Machine-learning estimates for possibly hypothetical materials.

We ran ML-r2SCAN+rVV10 on non-crystalline ZnO-Al2O3-Ga2O3-In2O3 (16.3 mol% Al2O3, 15.6 mol% Ga2O3 and 4.1 mol% In2O3, balance ZnO) (remark: a learned potential made the glass) and found that its mass density is 4.88 g/cc.

When a-Nb58B29Ta13 is calculated with ML-r2SCAN (remark: a learned potential made the glass), the mass density is 8.89 g/cc.